A fitted model's guesses for materials that may not exist.

* Ta2Nb5W5 (C2/m), (40-1) surface: ML-r2SCAN meta-GGA vacuum work function 4.60 eV
* tetragonal CeGa₄Cd₂ (No. 139), (101) slab: ML-r2SCAN meta-GGA surface energy per unit area 0.81 J m-2
* orthorhombic Nb₅Ga₄Co₃Rh₁₂ (No. 71), (001) slab: ML-r2SCAN meta-GGA surface energy per unit area 2.21 J m-2
* monoclinic TlCr₃S₅ (No. 12): ML-r2SCAN and HSE06 static dielectric constant κ 19.0
* tetragonal Ru₂Ge₂Al (No. 139): ML-r2SCAN meta-GGA bulk modulus 187 GPa
* Zr5Co2Ir (I4/mcm), (321) surface: ML-r2SCAN meta-GGA vacuum work function 3.67 eV
* glassy Ba-Ti-Si-O (cation ratio Ba:Ti:Si = 65:24:11): ML-r2SCAN+rVV10 (remark: a learned potential made the glass) ρ 4.92 g/cm3
* rhombohedral Mn₂Ti₃Nb(PO₄)₆ (No. 146): ML-r2SCAN+U hole effective mass mp* 24.4 m_e
* hexagonal PbHf₂GeTe₂ (No. 194): ML-r2SCAN+rVV10 Drude plasma energy ħΩ_p 3.05 eV
* orthorhombic KTl₄Br₅ (No. 71): ML-r2SCAN+rVV10 estimated electronic band gap 2.78 eV
* Fm3̄m Na₂O (110) with a Fm3̄m PbS (110) overlayer: ML-r2SCAN+rVV10 (remark: this method failed a lab check) work per unit area to separate the interface into two free surfaces 0.96 J m-2
* triclinic C₈H₁₁N₃O₄Zn (No. 2): ML-HSE06 hybrid DFT estimated electronic band gap 4.90 eV